To the reader: each result here is what a machine-learned model estimates the named functional would give, not a calculation or measurement. Some random noise has been added.

With exchange and correlation described by ML-HSE06, the defect-pair binding energy for Fe occupying one Si site and a substitutional Hf atom on neighbouring sites in silicon (remark: all defects neutral) is about 1.3 eV.
[ML-r2SCAN] The dopant segregation energy (positive if the dopant prefers the semiconductor interior to every interface site) for an interstitial Ru atom at an interface site in the Zr/Si(111) stack (remark: an idealized interface) is -3.08 eV.
For reference, the ML-HSE06 pair dissociation energy (energy needed to split the neutral pair into isolated neutral defects) for the nearest-neighbour pair of one Sr atom in place of a host W atom and Al at a site normally held by W in bulk 2H-WS2 is 1.0 eV.
[ML-r2SCAN] The dopant segregation energy (best interface site relative to the semiconductor interior, negative if the interface is preferred) for an extra N atom between lattice sites at the interface of Ge(001) with an overlayer of amorphous SiO2 (remark: an idealized interface; a learned potential made the glass) is about -0.91 eV.
ML-r2SCAN interfacial work of separation for an overlayer of Ru(0001) on BaO-ended BaSnO3(001) (cubic perovskite structure) with B at 0.59 monolayer coverage at the buried interface (remark: not checked against measurements): 2.1 J/m².
In ML-HSE06, the complex binding energy (sum of the two neutral formation energies minus that of the neutral pair) associated with a pair of adjacent defects in ZnSe comprising a single Br atom replacing Se and a single Mo atom replacing Zn is 0.5 eV.
In the ML-r2SCAN description of an overlayer of Sb(0001) on Hf-ended aluminium diboride-type HfB2(0001) with 4.9 atoms/nm² of Cr at the buried interface (remark: not checked against measurements), the work of separation after relaxation is 2.7 J/m².
Within the ML-r2SCAN approximation, the best-site segregation energy (interface minus semiconductor interior) for the Ni interstitial at the junction of Li and Si(001) (remark: an idealized interface) takes the value -1.47 eV.
